Machine-learning estimates, not calculations

Q: What does ML-r2SCAN+rVV10 give for the titanium silicon carbide (0001)/nickel nitride (0001) interface?
A: The work of separation is 5.71 J/m².

Q: What does ML-r2SCAN+rVV10 give for the ruthenium dioxide (110)/CaTi$_2$O$_4$ (001) interface?
A: The work of separation is 2.59 J/m².

Task: estimate the ML-r2SCAN+rVV10 result for the CuAu$_3$ (100)/beryllium selenide (110) interface (remark: this method failed a lab check: work of separation).
Answer: work of separation 1.05 J/m²

Task: estimate the ML-r2SCAN+rVV10 result for the CoPt (101)/α-W (111) interface.
Answer: work of separation 4.73 J/m²

Q: What does ML-r2SCAN+rVV10 give for P4/nmm HfSiS(001) on Pm-3m Fe4N(100)?
A: The work of separation is 2.03 J/m².

Q: What does ML-r2SCAN+rVV10 give for P-3m1 Nd2O2Se(01-11) on Immm LiC(101)?
A: The work of separation is 0.94 J/m².

Q: What does ML-r2SCAN+rVV10 give for the ruthenium (10$\bar{1}$1)/Cu$_3$Al (100) interface?
A: The work of separation is 4.19 J/m².

Q: What does ML-r2SCAN+rVV10 give for Ibam Ti6Ge5(110) on P63/mmc AgCoO2(0001) (remark: this method failed a lab check: work of separation)?
A: The work of separation is 2.64 J/m².

Q: What does ML-r2SCAN+rVV10 give for C2/m Ga2O3(100) on I4/mmm Ba2PbO4(001)?
A: The work of separation is 0.84 J/m².

Task: estimate the ML-r2SCAN+rVV10 result for the HoHg (110)/TiIr$_3$ (111) interface.
Answer: work of separation 3.36 J/m²

Q: What does ML-r2SCAN+rVV10 give for tantalum disilicide (0001) (C40 type) covered by nickel (001) (remark: this method has passed no lab check, and failed one on pairs that react)?
A: The work of separation is 5.15 J/m².

Q: What does ML-r2SCAN+rVV10 give for molybdenum disilicide (001) (molybdenum disilicide type) covered by lanthanum (111) (remark: this method has passed no lab check, and failed one on pairs that react)?
A: The work of separation is 3.33 J/m².

Q: What does ML-r2SCAN+rVV10 give for the AlInAs$_2$ (001) [zincblende (100)]/gallium arsenide (110) interface?
A: The work of separation is 0.8 J/m².

Task: estimate the ML-r2SCAN+rVV10 result for the zirconium disilicide (001)/titanium nitride (100) interface.
Answer: work of separation 1.7 J/m²

Task: estimate the ML-r2SCAN+rVV10 result for Pm-3m YAg(111) on Pm-3m MgAu(111).
Answer: work of separation 2.64 J/m²

Q: What does ML-r2SCAN+rVV10 give for the Nb$_3$B$_4$ (101)/nickel monoaluminide (110) interface?
A: The work of separation is 3.55 J/m².

Task: estimate the ML-r2SCAN+rVV10 result for P-3m1 ZrSe2(0001) on R3m MoS2(0001).
Answer: work of separation 0.29 J/m²

Q: What does ML-r2SCAN+rVV10 give for the V$_3$Sb (100)/actinium oxychloride (001) interface (remark: this method failed a lab check: work of separation)?
A: The work of separation is 0.48 J/m².

Q: What does ML-r2SCAN+rVV10 give for the PtAl (110)/Nb$_3$Si$_2$ (100) interface?
A: The work of separation is 4.21 J/m².

Task: estimate the ML-r2SCAN+rVV10 result for the yttrium orthoaluminate (001)/gallium(II) sulfide (0001) interface.
Answer: work of separation 0.32 J/m²

Task: estimate the ML-r2SCAN+rVV10 result for the TaMoN (001)/dizirconium silicide (001) interface.
Answer: work of separation 3.08 J/m²

Q: What does ML-r2SCAN+rVV10 give for the niobium phosphide (101)/copper (100) interface?
A: The work of separation is 3.07 J/m².

Task: estimate the ML-r2SCAN+rVV10 result for the dimolybdenum boride (211)/potassium hydride (100) interface (remark: this method failed a lab check: work of separation).
Answer: work of separation 1.19 J/m²

Q: What does ML-r2SCAN+rVV10 give for the chromium (110)/gallium antimonide (111)B interface (remark: this method failed a lab check: work of separation)?
A: The work of separation is 2.31 J/m².

Task: estimate the ML-r2SCAN+rVV10 result for the tantalum nitride (10$\bar{1}$0) (P$\bar{6}$2m)/lutetium tantalate (010) interface (remark: this method failed a lab check: work of separation).
Answer: work of separation 1.96 J/m²

Q: What does ML-r2SCAN+rVV10 give for Fd-3m LuIr2(100) on Im-3m Ra(100)?
A: The work of separation is 2.48 J/m².

Q: What does ML-r2SCAN+rVV10 give for the RbTbSe$_2$ (0001)/Ge$_4$As$_2$Te$_7$ (0001) interface?
A: The work of separation is 0.28 J/m².

Q: What does ML-r2SCAN+rVV10 give for I4/mmm In(001) on R-3 ScCl3(0001) (remark: this method failed a lab check: work of separation)?
A: The work of separation is 0.22 J/m².

Q: What does ML-r2SCAN+rVV10 give for potassium chloride (001) (rock salt type) covered by tantalum (110) (remark: this method failed a lab check: a work of adhesion's change between two substrates)?
A: The work of separation is 0.41 J/m².

Task: estimate the ML-r2SCAN+rVV10 result for the Mo$_3$Ge (111)/KDyS$_2$ (0001) interface (remark: this method failed a lab check: work of separation).
Answer: work of separation 0.48 J/m²

Q: What does ML-r2SCAN+rVV10 give for the iron (110)/antimony selenide (100) interface (remark: this method failed a lab check: work of separation)?
A: The work of separation is 2.04 J/m².

Q: What does ML-r2SCAN+rVV10 give for divanadium carbide (110) (ζ-Fe2N type) covered by calcium (001) (remark: this method has passed no lab check, and failed one on pairs that react)?
A: The work of separation is 2.25 J/m².